According to ML-RPBE, the (010) facet of monoclinic Pd11Si2Sn2 (Pm, no. 6) has an adsorption energy of H by RPBE of -0.3 eV.
According to ML-r2SCAN+rVV10 with HSE06 band edges, the body-centered cubic Ta (110)/SnSe (010) [Cmcm] interface (remark: this method failed a lab check) has an electron barrier of 0.0 eV.
At the ML-r2SCAN meta-GGA level, a-As21Mg10Se42Si27 (remark: a learned potential made the glass) shows a static dielectric constant of 9.
According to ML-r2SCAN meta-GGA, the molybdenum–vanadium anti-site defect pair in orthorhombic Mo3V13 (Amm2, no. 38) (charge: 0) has an energy to exchange two nearby atoms of -0.2 eV.
According to ML-r2SCAN+U+rVV10, monoclinic MnSrTlBr5 (C2/c, no. 15) has a hole mass of 3 m_e.
At the ML-r2SCAN meta-GGA level, rhombohedral RaBa2As2O8 (R-3m, no. 166) shows a hole mass of 5 m_e.
At the ML-r2SCAN+rVV10 level, AgNiSe2 (R-3m) shows a plasma frequency of 3.6 eV.
At the ML-r2SCAN+rVV10 level, amorphous Mg32Te68 (remark: a learned potential made the glass) shows a Young's modulus of 29 GPa.
At the ML-r2SCAN+rVV10 level, a-Si0.66B0.24Ca0.1O1.78 (remark: a learned potential made the glass) shows a Young's modulus of 54 GPa.
At the ML-r2SCAN meta-GGA level, the (130) facet of monoclinic In15Mg9BiSi7N32 (Cm, no. 8) shows a surface energy of 1.7 J/m².
At the ML-r2SCAN+rVV10 level, a neutral manganese-site vacancy in trigonal MnS2 (P-3m1, no. 164) (Mn-rich) shows a defect formation energy of 5.1 eV.
According to ML-r2SCAN meta-GGA, SbB2O4F (P32) has an electronic permittivity by r2SCAN of 3.5.
At the ML-r2SCAN+rVV10 with HSE06 band edges level, columbite-type MgNb2O6 (100) covered by orthorhombic BaSiN2 (010) shows a valence offset (film less substrate) of 3.4 eV.
At the ML-r2SCAN+rVV10 with HSE06 band edges level, Pm-3m BaNbO3(110) on Pna21 ZnGeN2(010) (remark: this method failed a lab check) shows an electron barrier of 0.9 eV.
According to ML-r2SCAN meta-GGA, orthorhombic Co7InAl6Ba5 (Aea2, no. 41) has a resistivity at 300 K of 143 μΩ cm.
According to ML-r2SCAN+rVV10 with HSE06 band edges, a substitutional indium impurity at the bismuth site in orthorhombic Bi2CaBa2 (Cmc21, no. 36) (optimal growth conditions for forming the defect) (remark: further charges may be stable) has a formation energy with Fermi level in mid gap of 1.4 eV.